Surrogate-model predictions

estimated r²SCAN+rVV10 predicts that Fm-3m RbH(110) on P63/mmc WSe2(0001) has a work of separation (WoS) of 0.3 J m-2. estimated r²SCAN+rVV10 predicts that tetragonal Ta4N5(100) on a tetragonal TiSb2(101) substrate has a work of separation (WoS) of 2 J m-2. estimated r²SCAN+rVV10 gives CsCl-type VTc(110) on a monoclinic MnPS3(001) substrate (remark: this method failed a lab check: work of separation) a work of separation (WoS) of 2.1 J m-2. estimated r²SCAN+rVV10 gives Cmcm VB(111) on P63mc ZnO(10-10) (remark: this method failed a lab check: work of separation) a work of separation (WoS) of 2 J m-2. estimated r²SCAN+rVV10 gives Fd-3m NdMg2(111) on Fm-3m HfO2(111) (remark: this method failed a lab check: work of separation) a work of separation (WoS) of 1.4 J m-2. estimated r²SCAN+rVV10 gives hexagonal TaSi2(10-11) on a tetragonal HfSiS(001) substrate a work of separation (WoS) of 1 J m-2. estimated r²SCAN+rVV10 predicts that tetragonal Sn(101) on a CsCl-type TiTc(111) substrate has a work of separation (WoS) of 3.4 J m-2. estimated r²SCAN+rVV10 gives orthorhombic LaFeO3(100) on an orthorhombic CaTiO3(001) substrate a work of separation (WoS) of 2.8 J m-2. estimated r²SCAN+rVV10 gives hexagonal Zr(10-11) on a cubic Ge(110) substrate (remark: this method failed a lab check: work of separation) a work of separation (WoS) of 3.2 J m-2. estimated r²SCAN+rVV10 predicts that NiAs-type RhTe(10-10) on a hexagonal YB2(11-20) substrate has a work of separation (WoS) of 2.3 J m-2. estimated r²SCAN+rVV10 predicts that Pbcn FeAl3Si2(110) on P4/mmm CuAu(101) has a work of separation (WoS) of 2.6 J m-2. estimated r²SCAN+rVV10 gives cubic Mg2Si(111) on a cubic AlP(111)B substrate a work of separation (WoS) of 0.9 J m-2. estimated r²SCAN+rVV10 gives K(110) on HfO2(101) (tetragonal zirconia structure) (remark: this method failed a lab check: a work of adhesion's change between two substrates) an interfacial cleavage energy of 0.7 J m-2. estimated r²SCAN+rVV10 predicts that orthorhombic Sr2Nb2O7(010) on a cubic Mg2Si(110) substrate has a work of separation (WoS) of 0.7 J m-2. estimated r²SCAN+rVV10 gives cubic LaPb3(110) on a cubic SrPd2(110) substrate a work of separation (WoS) of 1.9 J m-2. estimated r²SCAN+rVV10 predicts that Fm-3m CaF2(111) on P63mc ZnS(0001)A has a work of separation (WoS) of 0.3 J m-2. estimated r²SCAN+rVV10 gives ζ-Fe2N-type W2C(010) on a cubic LaMg2(111) substrate a work of separation (WoS) of 3.6 J m-2. estimated r²SCAN+rVV10 gives cubic LaSb(100) on a cubic KCl(100) substrate (remark: this method failed a lab check: work of separation) a work of separation (WoS) of 0.6 J m-2. estimated r²SCAN+rVV10 predicts that the Y(0001)/TiO2(101) (anatase structure) interface (remark: this method failed a lab check: a work of adhesion's change between two substrates) has an interfacial cleavage energy of 2.9 J m-2. estimated r²SCAN+rVV10 predicts that cubic InP(111)B on a trigonal MgO2H2(0001) substrate has a work of separation (WoS) of 0.6 J m-2. estimated r²SCAN+rVV10 gives the Na(110)/LaB6(111) (calcium hexaboride type) interface (remark: this method has passed no lab check, and failed one on pairs that react) an interfacial cleavage energy of 0.9 J m-2. estimated r²SCAN+rVV10 predicts that tetragonal FePt(001) on a tetragonal W2B(101) substrate has a work of separation (WoS) of 5.6 J m-2. estimated r²SCAN+rVV10 predicts that tetragonal V3B2(100) on a cubic NaBr(110) substrate (remark: this method failed a lab check: work of separation) has a work of separation (WoS) of 1.2 J m-2. estimated r²SCAN+rVV10 gives TiO2(110) [P4_2/mnm] on an orthorhombic Si2N2O(110) substrate a work of separation (WoS) of 1.4 J m-2. estimated r²SCAN+rVV10 gives I4/mcm TiSb2(101) on Immm Sr2PdO3(001) (remark: this method failed a lab check: work of separation) a work of separation (WoS) of 0.8 J m-2. estimated r²SCAN+rVV10 predicts that tetragonal Ta2Si(112) on a hexagonal Co(0001) substrate has a work of separation (WoS) of 4.6 J m-2. estimated r²SCAN+rVV10 gives C49 ZrSi2(010) on a rhombohedral Bi2Se3(0001) substrate (remark: this method failed a lab check: work of separation) a work of separation (WoS) of 1.7 J m-2. estimated r²SCAN+rVV10 gives Fm-3m Cu(110) on Pnnm PtGe2(010) a work of separation (WoS) of 2.5 J m-2. estimated r²SCAN+rVV10 gives cubic CuI(110) on a tetragonal CuInSe2(101) substrate a work of separation (WoS) of 0.2 J m-2. estimated r²SCAN+rVV10 gives rhombohedral SrZrN2(10-14) on a hexagonal ZnO(10-10) substrate a work of separation (WoS) of 1.5 J m-2. estimated r²SCAN+rVV10 predicts that orthorhombic GdScO3(100) on a tetragonal Si3Ge(112) [diamond structure (110)] substrate has a work of separation (WoS) of 2 J m-2. estimated r²SCAN+rVV10 gives cubic YMg(100) on a hexagonal MoS2(0001) substrate (remark: this method failed a lab check: work of separation) a work of separation (WoS) of 1.7 J m-2.